{"formula": "TiS3 monolayer contacted by NiAl(110)", "xc": "ML-r²SCAN+rVV10 with HSE06 band edges", "remark": "this method failed a lab check", "E_c − E_F at the interface [eV]": 0.1}
{"formula": "amorphous 51.5Bi2O3-39.4TiO2-9.1ZnO (mol%)", "xc": "ML-r²SCAN+rVV10", "remark": "a learned potential made the glass", "energy of formation ΔE_f [eV atom⁻¹]": -1.9}
{"formula": "amorphous 62.1SnO2-19.3Ga2O3-9.7Sc2O3-9In2O3 (mol%)", "xc": "ML-r²SCAN+rVV10", "remark": "a learned potential made the glass", "energy of formation ΔE_f [eV atom⁻¹]": -2.1}
{"formula": "monoclinic K3PuF6", "sg": "P21/c, #14", "case": "K vacancy diffusion, ion charge: 1, path: the easiest", "xc": "ML-r²SCAN+U on a learned potential's paths", "migration barrier E_m [eV]": 0.6}
{"formula": "Ca2InTiO6", "sg": "P-1", "xc": "ML-DFT (r2SCAN)", "bulk modulus B [GPa]": 145}
{"formula": "CuS2/Ge(110) Schottky junction", "xc": "ML-DFT (r2SCAN)", "areal energy density of the interface [J/m2]": 0.0}
{"formula": "triclinic SrHgAs2O7", "sg": "P-1, #2", "xc": "ML-DFT (r2SCAN)", "remark": "without LO-TO splitting", "highest Γ-point phonon frequency [1/cm]": 882}
{"formula": "orthorhombic Li3RhH6", "sg": "Pnma, #62", "xc": "ML-hybrid DFT (HSE06)", "high-frequency dielectric constant ε_∞": 3.9}
{"formula": "tetragonal Rb3Cr14P3O36", "sg": "I4/mmm, #139", "xc": "ML-hybrid DFT (HSE06)", "predicted band gap [eV]": 1.3}
{"formula": "Rh", "sg": "Fm-3m", "case": "dilute Mn solute", "xc": "ML-DFT (r2SCAN)", "solution energy relative to the elemental solute [eV]": -0.8}
{"formula": "tetragonal Gd4Al4Sn3Pt", "sg": "I41md, #109", "xc": "ML-DFT (r2SCAN)", "bulk modulus B [GPa]": 79}
{"formula": "monoclinic Ba4Zn3Rh4Au", "sg": "C2/m, #12", "xc": "ML-DFT (r2SCAN)", "predicted band gap [eV]": 0.0}
{"formula": "orthorhombic Ru5PdGa6", "sg": "Immm, #71", "xc": "ML-DFT (r2SCAN)", "G [GPa]": 99}
{"formula": "tetragonal Sc2SiAs", "sg": "I41/amd, #141", "case": "neutral vacancy on the As sublattice (VAs), μ_As at the As-rich limit", "xc": "ML-DFT (r2SCAN)", "formation energy [eV]": 3.2}
{"formula": "a-Nb0.7Y0.3O2.2 deposited on 4H-SiC", "xc": "ML-r²SCAN with hybrid band edges", "remark": "a learned potential made the glass; this method failed a lab check", "conduction band offset (Nb0.7Y0.3O2.2 relative to 4H-SiC) [eV]": -0.3}
{"formula": "monoclinic MgAsP", "sg": "P21, #4", "xc": "ML-DFT (r2SCAN)", "valence-band hole effective mass [m₀]": 0.7}